Learned estimates of DFT results for materials that may not exist:

Rh(001) on B-terminated Mo$_2$B(001) / ML-r2SCAN+rVV10 (remark: this method failed a lab check) / reversible work per unit area to separate the interface into two free surfaces: 5.4 J m⁻²
Ir(111) on NbSi$_2$(11$\bar{2}$1) / ML-r2SCAN+rVV10 (remark: this method failed a lab check) / reversible work per unit area to separate the interface into two free surfaces: 4.9 J m⁻²
La(001) on Hf-terminated SrHfO$_3$(101) / ML-r2SCAN+rVV10 (remark: this method failed a lab check) / reversible work per unit area to separate the interface into two free surfaces: 1.7 J m⁻²
Au(111) on SnO$_2$(101) / ML-r2SCAN+rVV10 (remark: this method failed a lab check) / reversible work per unit area to separate the interface into two free surfaces: 1.1 J m⁻²
In(101) on MoO$_3$(100) / ML-r2SCAN+rVV10 (remark: this method failed a lab check) / reversible work per unit area to separate the interface into two free surfaces: 0.7 J m⁻²
Sb(0001) on BaSO$_4$(100) / ML-r2SCAN+rVV10 (remark: this method failed a lab check) / reversible work per unit area to separate the interface into two free surfaces: 0.2 J m⁻²
Ir(111) on B-terminated HfB$_2$(0001) / ML-r2SCAN+rVV10 (remark: this method failed a lab check) / reversible work per unit area to separate the interface into two free surfaces: 4.9 J m⁻²
V(110) on Mo2N(101) (anti-anatase structure) / ML-r2SCAN+rVV10 (remark: this method failed a lab check) / reversible work per unit area to separate the interface into two free surfaces: 5.3 J m⁻²
Fe(110) on N-terminated Ta$_2$N($\bar{1}$2$\bar{1}$1) / ML-r2SCAN+rVV10 (remark: this method failed a lab check) / reversible work per unit area to separate the interface into two free surfaces: 3.8 J m⁻²
Pb(111) on HfN(110) (rock salt structure) / ML-r2SCAN+rVV10 (remark: this method failed a lab check) / reversible work per unit area to separate the interface into two free surfaces: 1.9 J m⁻²
Co(0001) on Ta$_2$O$_5$(111) / ML-r2SCAN+rVV10 (remark: this method failed a lab check) / reversible work per unit area to separate the interface into two free surfaces: 1.3 J m⁻²
Cd(0001) on HfSi2(101) (C49 structure) / ML-r2SCAN+rVV10 (remark: this method failed a lab check) / reversible work per unit area to separate the interface into two free surfaces: 1.3 J m⁻²
Pt(001) on Ti$_2$N(101) / ML-r2SCAN+rVV10 (remark: this method failed a lab check) / reversible work per unit area to separate the interface into two free surfaces: 4.7 J m⁻²
Be(0001) on W$_5$Si$_3$(101) / ML-r2SCAN+rVV10 (remark: this method failed a lab check) / reversible work per unit area to separate the interface into two free surfaces: 3.5 J m⁻²
NiAl(110) on B$_2$O$_3$(01$\bar{1}$1) / ML-r2SCAN+rVV10 (remark: this method failed a lab check) / reversible work per unit area to separate the interface into two free surfaces: 0.3 J m⁻²
Pt(111) on quartz-structured SiO$_2$(0001) / ML-r2SCAN+rVV10 (remark: this method failed a lab check) / reversible work per unit area to separate the interface into two free surfaces: 0.4 J m⁻²
Ir(001) on HfSi2(101) (C49 structure) / ML-r2SCAN+rVV10 (remark: this method failed a lab check) / reversible work per unit area to separate the interface into two free surfaces: 5.1 J m⁻²
Nb(110) on Bi2O3(010) (bismite structure) / ML-r2SCAN+rVV10 (remark: this method failed a lab check) / reversible work per unit area to separate the interface into two free surfaces: 2.8 J m⁻²
In(101) on YF$_3$(001) / ML-r2SCAN+rVV10 (remark: this method failed a lab check) / reversible work per unit area to separate the interface into two free surfaces: 0.4 J m⁻²
Cd(0001) on Ca-terminated CaZrO$_3$(010) / ML-r2SCAN+rVV10 (remark: this method failed a lab check) / reversible work per unit area to separate the interface into two free surfaces: 0.7 J m⁻²
Ba(110) on NbO(110) / ML-r2SCAN+rVV10 (remark: this method failed a lab check) / reversible work per unit area to separate the interface into two free surfaces: 1.9 J m⁻²
Co(0001) on Ta$_2$Si(112) / ML-r2SCAN+rVV10 (remark: this method failed a lab check) / reversible work per unit area to separate the interface into two free surfaces: 4.3 J m⁻²
Tl(0001) on TiO2-ended BaTiO3(001) (cubic perovskite structure) / ML-r2SCAN+rVV10 (remark: this method failed a lab check) / reversible work per unit area to separate the interface into two free surfaces: 0.7 J m⁻²
Zn(0001) on SrMoO$_3$(110) / ML-r2SCAN+rVV10 (remark: this method failed a lab check) / reversible work per unit area to separate the interface into two free surfaces: 1.0 J m⁻²
Sb(0001) on LaAlO$_3$(10$\bar{1}$0) / ML-r2SCAN+rVV10 (remark: this method failed a lab check) / reversible work per unit area to separate the interface into two free surfaces: 0.3 J m⁻²
Cr(110) on WSi$_2$(110) / ML-r2SCAN+rVV10 (remark: this method failed a lab check) / reversible work per unit area to separate the interface into two free surfaces: 4.5 J m⁻²
Ta(110) on ReB2(11−20) (rhenium diboride structure) / ML-r2SCAN+rVV10 (remark: this method failed a lab check) / reversible work per unit area to separate the interface into two free surfaces: 5.8 J m⁻²
V(110) on W-terminated WC(0001) / ML-r2SCAN+rVV10 (remark: this method failed a lab check) / reversible work per unit area to separate the interface into two free surfaces: 5.7 J m⁻²
TiAl(101) on VB(101) / ML-r2SCAN+rVV10 (remark: this method failed a lab check) / reversible work per unit area to separate the interface into two free surfaces: 4.2 J m⁻²
Sb(0001) on Mo$_2$C(110) / ML-r2SCAN+rVV10 (remark: this method failed a lab check) / reversible work per unit area to separate the interface into two free surfaces: 2.2 J m⁻²
Ta(110) on LiGaO2(010) (β-NaFeO2 structure) / ML-r2SCAN+rVV10 (remark: this method failed a lab check) / reversible work per unit area to separate the interface into two free surfaces: 2.5 J m⁻²
Pb(001) on NaF(110) / ML-r2SCAN+rVV10 (remark: this method failed a lab check) / reversible work per unit area to separate the interface into two free surfaces: 0.3 J m⁻²